ML-r²SCAN on a learned potential's paths predicts that S migration by the vacancy mechanism in Cs9BaTiRh7S19 (P321) (charge: 2, path: the easiest) has a migration energy of 1.09 eV.
ML-r²SCAN+rVV10 on a learned potential's paths predicts that S_i diffusion in ordered NaAlTe0.2Se0.3S1.5 (P-1) (path: the easiest) has a migration energy of 0.70 eV.
ML-r²SCAN on a learned potential's paths gives N_i diffusion in Ca4AlN3 (P63/mmc) (path: the easiest) a migration energy of 1.17 eV.
ML-r²SCAN on a learned potential's paths gives O vacancy (V_O) diffusion in Al17Zn6AgO32 (P-42m) (ion charge: -2, path: the easiest) a migration energy of 1.46 eV.